Calculated results with some random noise added

## m-hafnium oxide, nearest-neighbor La$_\text{Hf}$–S$_\text{O}$ pair
approximate HSE06 hybrid DFT results
remark: the host may rearrange around La_Hf–S_O(+3); a level of La_Hf–S_O may be missing
(+3/+1) level relative to the valence band maximum: 1.93 eV